These calculated values have been blurred a little, so none is exact.

For the segregation energy ΔE_seg vs. bulk for Sb for Si in plane 1 (site 1, with 3 Ti, 2 Ge and 1 Si as neighbours) at a contact of amorphous Ti0.62(Si,Ge)0.38 on Si0.5Ge0.5, sample 3, the approximate HSE06 with spin–orbit coupling value is -1.3 eV.
The approximate r²SCAN+rVV10 with HSE06 band edges value of the hole barrier from MoS2 into AlGaAs2 for hexagonal MoS2(0001)/AlGaAs2(112) [zincblende (110)] is -0.83 eV.
Checked the approximate hybrid DFT (HSE06) segregation energy relative to bulk germanium for Zn in place of Ge or Si at the interface of Si0.5Ge0.5 on Ge(001) (1.55×10¹⁴ per cm²) (remark: the alloy is an ordered stand-in) and got about 0.07 eV.
Entry for chlorine interstitial migration in 3C-carborundum (q=+1): approximate hybrid DFT (HSE06) 3D migration barrier = about 1.72 eV.
If you need the E_f^vac for v_Pt-mediated Cr_Pt diffusion in platinum (remark: In r2SCAN the guest polarises the host, so that the supercell has 14 Bohr magnetons at the lowest form, and 8 at the saddle), approximate DFT (r2SCAN) gives about 0.76 eV.
System: the (Li_Zn + Mg_Zn) complex in indium gallium zinc oxide (P2/m, an ordered alloy); functional: approximate PBE0; pair binding energy (positive means attraction) for (Li_Zn–Mg_Zn)′ formed from Li_Zn′ + Mg_Zn^×: 0.24 eV.
Within the approximate DFT (r2SCAN) approximation, the pair binding energy (positive means attraction) for (Fe_Ga–S_N)^× formed from Fe_Ga′ + S_N^• for Fe on Ga's site next to S on N's site in wurtzite GaN (P63mc) takes the value 1.10 eV.
Checked the approximate DFT (r2SCAN) dopant energy in bulk Ge relative to bulk Si0.25Ge0.75 for Ga in place of Ge or Si at the interface of Ge on Si0.25Ge0.75(001) (1.59×10¹⁴ per cm²) (remark: the alloy is an ordered stand-in) and got about -0.31 eV.
Method: approximate r²SCAN (VASP, unrelaxed, k points: 4); property: segregation energy ΔE_seg vs. bulk; structure: gallium substituted for germanium on the film side of the interface between amorphous Ti0.50(Si,Ge)0.50 and the Si0.5Ge0.5 substrate (sample 13, site 1, surrounded by 5 Ti and 1 Ge); value: -0.57 eV.
